Machine-learning estimates, not calculations

[surrogate HSE06] wurtzite AlN, gallium atom occupying an aluminum lattice site paired with an arsenic atom occupying a nitrogen lattice site (remark: shallow levels aren't counted): charge-state transition level (1+/0) under the CBM = 4.3 eV
[ML-predicted HSE06] monoclinic HfO₂, tungsten atom occupying a hafnium lattice site paired with a beryllium atom occupying a hafnium lattice site: complex binding energy (Be_{Hf}²⁻ + W_{Hf}²⁺ ⇌ (Be_{Hf}-W_{Hf})⁰, positive means attraction) = 1.43 eV
[ML-HSE06] baddeleyite (ZrO₂), nickel interstitial defect paired with a tantalum atom occupying a zirconium lattice site: complex binding energy (neutral defects, positive means attraction) = 0.34 eV
[ML-estimated HSE06] wurtzite GaN [P63mc], C on Ga's site next to Mo on Ga's site: complex binding energy (C_{Ga}¹⁺ + Mo_{Ga}¹⁺ ⇌ (C_{Ga}-Mo_{Ga})²⁺, positive means attraction) = 0.33 eV
[surrogate HSE06] hexagonal La₂O₃, phosphorus atom occupying a lanthanum lattice site paired with a carbon atom occupying an oxygen lattice site (remark: shallow levels aren't counted): charge-state transition level (4+/2+) referenced to the VBM = 2.96 eV
[ML-r2SCAN] GeO2 [P42/mnm], Br migration by the interstitial mechanism, rutile, charge -1: migration barrier = 0.45 eV
[ML-HSE06] bixbyite In2O3 [Ia-3], S on O's site next to interstitial H (remark: shallow levels aren't counted): charge-state transition level (7+/5+) referenced to the VBM = 0.38 eV
[ML-predicted HSE06] diamond cubic Si, substitutional magnesium dopant paired with a substitutional boron dopant: complex binding energy (EF at the CBM, positive means attraction) = -0.54 eV